Calculated results with some random noise added

InGaZnO$_{4}$ (indium gallium zinc oxide) (P2/m), complex of a Zn vacancy and a substitutional N impurity at the O site ($\mathrm{V_{Zn}}$–$\mathrm{N_{O}}$), an ordered alloy by approximate HSE06 (remark: N_O–v_Zn(+2) can rearrange into a lower defect; the host may rearrange around N_O–v_Zn(+2); N_O–v_Zn can rearrange into a lower defect; N_O(+4) may not be converged) => binding energy E$_{b}$ for ($\mathrm{N_{O}}$-$\mathrm{V_{Zn}}$)$^{••}$ from $\mathrm{N_{O}}^{••••}$ + $\mathrm{V_{Zn}}$′′ (energy cost of separating the pair) 4.53 eV
diamond cubic Si (Fd-3m), P on Si's site next to interstitial Si by approximate HSE06 (remark: P_Si–Si_i(-1) has rearranged away from the named sites) => binding energy E$_{b}$ for E$_{F}$ at the CBM (energy cost of separating the pair) 1.62 eV
zircon-type hafnium orthosilicate, complex of a substitutional P impurity at the Si site and a substitutional P impurity at the Si site ($\mathrm{P_{Si}}$–$\mathrm{P_{Si}}$) by approximate HSE06 (remark: some electrons of P_Si–P_Si(-6) may be the host's own; P_Si–P_Si(-6) may not be converged; the host may rearrange around P_Si–P_Si(-6); some electrons of P_Si(-3) may be the host's own) => binding energy E$_{b}$ for ($\mathrm{P_{Si}}$-$\mathrm{P_{Si}}$)′′′′′′ from $\mathrm{P_{Si}}$′′′ + $\mathrm{P_{Si}}$′′′ (energy cost of separating the pair) -0.89 eV
4H-carborundum (P6$_{3}$mc), complex of a C vacancy and a C vacancy ($\mathrm{V_{C}}$–$\mathrm{V_{C}}$) by approximate HSE06 => binding energy E$_{b}$ for ($\mathrm{V_{C}}$-$\mathrm{V_{C}}$)$^{•}$ from $\mathrm{V_{C}}^{×}$ + $\mathrm{V_{C}}^{•}$ (energy cost of separating the pair) 1.49 eV